Surrogate-model predictions

| compound | system | functional | binding energy (positive if they attract) (between neutral defects) [eV] |
|---|---|---|---|
| ferroelectric orthorhombic HfO2 | zirconium substituting for hafnium adjacent to an interstitial nickel atom | ML-HSE06 | 0.12 |